Rough figures, taken from calculations and perturbed at random.

In the approximate r²SCAN+rVV10 with HSE06 band edges description of PbI2 on WSeTe (remark: this method failed a lab check: barrier for holes), the VBO (WSeTe relative to PbI2) is 2.01 eV.
In the case of Ca on Zr's site next to N on O's site in monoclinic ZrO2 (P21/c), the metastable transition level ε(3+/4+) measured down from the CBM from approximate DFT-HSE06 is about 5.0 eV.
This section concerns Hf5Si3 on AlGaN2(000-1) (remark: this method failed its lab check), whose Ec − EF at the interface in approximate r²SCAN with HSE06 band edges is about 1.31 eV.
The work of separation per unit area that approximate r²SCAN+rVV10 assigns to P2/c ZnWO4(010) on Pnma Ca2Ge(100) is about 1.38 J m⁻².
If approximate HSE06 + spin-orbit coupling is used for an InAlSb (In fraction 0.875)/InGaSb (In fraction 0.6875) heterostructure, coherently strained to (001)-oriented In0.875Al0.125Sb (remark: a layer has next to no gap), the resulting VBO (In0.875Al0.125Sb relative to In0.6875Ga0.3125Sb) is 0.13 eV.
With approximate r²SCAN+rVV10, the rigid work of separation for GaS monolayer contacted by Ag (100) is 0.73 J m⁻².
